Cr4Hf2Si5 in #72 was studied in ML-DFT-r2SCAN, where its highest plasma frequency equals 2.1 eV.
Within ML-DFT-HSE06, KTlI4 in I4mm is found to have a predicted least direct gap of 1.8 eV.
Within ML-r²SCAN+U, Mg3SiO4 in #65 is found to have a vibrational free energy (298 K) of 57 meV/atom.
Within ML-DFT-r2SCAN, GaCuZrAs in #47 is found to have a formation energy with spin-orbit coupling of -0.5 eV/atom.